Properties predicted by machine learning for real and hypothetical materials (not simulated directly):

Calculations on F migration by the interstitial mechanism in Mg4BeSi5F30 (P1) (charge: 2, path: the easiest) with ML-r2SCAN on a learned potential's paths yield a diffusion energy barrier of 0.31 eV.
Calculations on migration of the arsenic interstitial in In2SbAs (P-4m2) (path: the easiest) with ML-r2SCAN+rVV10 on a learned potential's paths yield a diffusion energy barrier of 0.65 eV.
Calculations on In migration by the interstitial mechanism in In4AsP3 (P-43m) (charge: 3, path: the easiest) with ML-HSE06 on a learned potential's paths yield a diffusion energy barrier of 0.88 eV.
Calculations on sodium vacancy (V(Na)) diffusion in Na2Mo2O7 (disodium dimolybdate) (C2/m) (ion charge: 2, path: the easiest) with ML-HSE06 on a learned potential's paths yield a diffusion energy barrier of 0.76 eV.
Calculations on nickel vacancy (V(Ni)) diffusion in Cr3Ni2Sb3IrO16 (I4mm) (ion charge: 2, path: the easiest) with ML-r2SCAN+U on a learned potential's paths yield a diffusion energy barrier of 2.18 eV.
With ML-r2SCAN on a learned potential's paths, we obtain for technetium vacancy (V(Tc)) diffusion in TcLuAc2O8 (I-4m2) (ion charge: 1, path: the easiest) a diffusion energy barrier of 2.40 eV.
With ML-r2SCAN on a learned potential's paths, we obtain for Ta migration by the vacancy mechanism in Ta3Ge (Pm-3n) (path: the easiest) a diffusion energy barrier of 0.96 eV.
Calculations on iron vacancy (V(Fe)) diffusion in Fe8As7P (F-43m) (ion charge: 3, path: the easiest) with ML-r2SCAN+rVV10 on a learned potential's paths yield a diffusion energy barrier of 1.61 eV.
With ML-HSE06 on a learned potential's paths, we obtain for La migration by the interstitial mechanism in LaAlP6O18 (P21/m) (charge: 3, path: the easiest) a diffusion energy barrier of 2.67 eV.
Calculations on migration of the radium interstitial in scheelite-type RaMoO4 (ion charge: 2, path: the easiest) with ML-r2SCAN on a learned potential's paths yield a diffusion energy barrier of 0.18 eV.
Calculations on migration of the indium interstitial in Ca6AgIn (I4/mmm) (path: the easiest) with ML-r2SCAN on a learned potential's paths yield a diffusion energy barrier of 0.42 eV.
With ML-r2SCAN on a learned potential's paths, we obtain for hydrogen vacancy (V(H)) diffusion in C28H24CoN18 (P-1) (ion charge: 3, path: the easiest) a diffusion energy barrier of 0.84 eV.
With ML-HSE06 on a learned potential's paths, we obtain for tellurium vacancy (V(Te)) diffusion in CsLiMg3AgBiTe3 (P-1) (path: the easiest) a diffusion energy barrier of 1.21 eV.
With ML-HSE06 on a learned potential's paths, we obtain for barium vacancy (Vac(Ba)) diffusion in BaV2O6 (barium metavanadate) (C222) (ion charge: 2, path: the easiest) a diffusion energy barrier of 1.62 eV.
Calculations on rhodium vacancy (Vac(Rh)) diffusion in V8Co5Ir4Rh (I-43m) (path: the easiest) with ML-r2SCAN on a learned potential's paths yield a diffusion energy barrier of 2.79 eV.
Calculations on oxygen vacancy (V(O)) diffusion in ZnZrO3 (zinc zirconate) (R-3) (ion charge: -2, path: the easiest) with ML-r2SCAN on a learned potential's paths yield a diffusion energy barrier of 0.67 eV.
Calculations on lutetium vacancy (V(Lu)) diffusion in BaLuYTiO6 (Pc) (ion charge: 2, path: the easiest) with ML-HSE06 on a learned potential's paths yield a diffusion energy barrier of 2.82 eV.
Calculations on Ru migration by the interstitial mechanism in Ru3Ge (Pm-3m) (path: the easiest) with ML-r2SCAN on a learned potential's paths yield a diffusion energy barrier of 0.53 eV.
With ML-r2SCAN on a learned potential's paths, we obtain for phosphorus vacancy (V(P)) diffusion in TeP4 (P-1) (path: the easiest) a diffusion energy barrier of 0.59 eV.
Calculations on lutetium vacancy (V(Lu)) diffusion in Sr2Lu2O5 (Cmc2_1) (ion charge: 2, path: the easiest) with ML-HSE06 on a learned potential's paths yield a diffusion energy barrier of 1.92 eV.
With ML-HSE06 on a learned potential's paths, we obtain for oxygen vacancy (V(O)) diffusion in Zr3Ga3CuO10 (P2_1/c) (ion charge: -2, path: the easiest) a diffusion energy barrier of 0.87 eV.
Calculations on migration of the magnesium interstitial in MgZnS2 (Pmc2_1) (ion charge: 2, path: the easiest) with ML-r2SCAN+rVV10 on a learned potential's paths yield a diffusion energy barrier of 0.72 eV.
With ML-r2SCAN on a learned potential's paths, we obtain for zirconium vacancy (V(Zr)) diffusion in HfZr3C2 (Pmn2_1) (path: the easiest) a diffusion energy barrier of 2.58 eV.
With ML-r2SCAN on a learned potential's paths, we obtain for Ag migration by the vacancy mechanism in AgInSe2 (I-42d) (charge: 1, path: the easiest) a diffusion energy barrier of 0.58 eV.
With ML-HSE06 on a learned potential's paths, we obtain for beryllium vacancy (V(Be)) diffusion in chalcopyrite BeGeP2 (ion charge: 2, path: the easiest) a diffusion energy barrier of 2.19 eV.
Calculations on barium vacancy (V(Ba)) diffusion in BaAu2Rh4 (Fddd) (ion charge: 2, path: the easiest) with ML-r2SCAN on a learned potential's paths yield a diffusion energy barrier of 1.70 eV.
Calculations on Sc migration by the vacancy mechanism in YScC (R3) (path: the easiest) with ML-r2SCAN on a learned potential's paths yield a diffusion energy barrier of 1.80 eV.
Calculations on migration of the oxygen interstitial in SiY2O6 (P-31m) (path: the easiest) with ML-r2SCAN on a learned potential's paths yield a diffusion energy barrier of 1.28 eV.
Calculations on migration of the potassium interstitial in KSc3Se4 (R-3m) (ion charge: 2, path: the easiest) with ML-HSE06 on a learned potential's paths yield a diffusion energy barrier of 0.37 eV.
Calculations on O migration by the vacancy mechanism in BiZn2VO6 (P-1) (charge: -2, path: the easiest) with ML-HSE06 on a learned potential's paths yield a diffusion energy barrier of 0.74 eV.
With ML-r2SCAN on a learned potential's paths, we obtain for gallium vacancy (V(Ga)) diffusion in Mn2NiGa (P4/nmm) (path: the easiest) a diffusion energy barrier of 0.72 eV.
Calculations on migration of the barium interstitial in BaRu2O6 (P-31m) (ion charge: 2, path: the easiest) with ML-HSE06 on a learned potential's paths yield a diffusion energy barrier of 0.74 eV.